Machine-learned estimates follow: all values approximate what the named method would give, and none is a calculation or measurement. Some random noise has been added.

System: a single N interstitial bound to a dopant-vacancy complex of composition TeV in diamond-cubic germanium; functional: ML-estimated HSE; interstitial binding energy (relative to the existing neutral cluster and a distant neutral interstitial, positive if bound): 3.2 eV.
For the work of separation (relaxed, with the impurity staying on whichever surface gives the lower energy) of B-terminated TiB$_{2}$ (0001) (aluminium diboride type) coated with Pt (111), with 3.6 atoms of S per square nanometre at the boundary (remark: not checked against measurements), ML-estimated r²SCAN yields 1.6 J m⁻².
The predicted E_bind (energy cost of separating the pair) for neutral pair from neutral constituents for a niobium dopant on a silicon site paired with interstitial aluminum (Nb(Si)–Al(i)) in hafnon (hafnium silicate), using ML-estimated HSE, is 0.21 eV.
The ML-estimated HSE prediction for the E_bind (positive means attraction) for neutral defects of Ti on Si's site next to Zn on Si's site in diamond cubic Si (Fd-3m) is 0.88 eV.
The ML-estimated HSE pairing energy for neutral defects (> 0 is attractive) for the Ni_{Al}–Znᵢ pair in AlN (aluminum nitride) is about 3.9 eV.
We report the ML-estimated HSE complex binding energy (positive means attraction) for neutral pair from neutral constituents for a Ge vacancy next to Cu in an interstitial position in Ge as 2.7 eV.
We consider a single Ti interstitial located at the SiGe (110)/Pb (fcc) boundary (remark: an idealized interface), for which the ML-estimated r²SCAN segregation energy (negative when the best interface site is more stable than a site inside the semiconductor) is -1.07 eV.
For reference, the ML-estimated HSE Eb for neutral defects (positive = bound) for O on Ge's site next to Sr on Ge's site in zinc-blende SiGe (F-43m, an ordered alloy) is 3.48 eV.
The ML-estimated HSE result for the pairing energy (neutral defects, positive = bound) of C-site Br adjacent to C-site Te in 3C-carborundum is about -0.39 eV.
If you need the binding energy (positive if they attract) (between neutral defects) for interstitial B next to interstitial O in zinc-blende ZnSe (F-43m), ML-estimated HSE gives 4.75 eV.
Evaluating the binding energy of the complex (energy cost of separating the pair) for neutral defects for the Al-Li pair (Al_Ge–Li_Ge) in diamond-cubic Ge with ML-estimated HSE gives 0.6 eV.
Result for the Mn<sub>i</sub>–Mn<sub>i</sub> center in tetragonal GeO<sub>2</sub>, ML-estimated HSE level, association energy (positive = bound) for neutral defects: 1.02 eV.
Note that the ML-estimated HSE pair binding energy (energy released on pairing) for neutral defects for Cl<sub>i</sub>-V<sub>S</sub> in tungstenite (WS<sub>2</sub>) (#194) is about 4.2 eV.
The ML-estimated r2SCAN+rVV10 prediction for the work of adhesion (energy per area to part the interface into relaxed surfaces, leaving the impurity where the energy is lower) of the Ag (111)-on-SrO-terminated SrTiO$_{3}$ (001) (cubic perovskite type) interface carrying F at 3/4 monolayer coverage (remark: this method failed a lab check: a work of adhesion's change between two substrates) is about 1.5 J m⁻².
Result for substitutional Be on the Si site at the Ru/Si (111) interface (remark: an idealized interface), ML-estimated r²SCAN level, segregation energy (best interface site versus semiconductor bulk, negative values favour pile-up): -2.3 eV.
Next is the (C(i) + Na(Ge)) complex in zinc blende Si0.5Ge0.5 (alloy with ordered site occupancy), where ML-estimated HSE puts the complex binding energy (neutral defects, > 0 is attractive) at 3.17 eV.
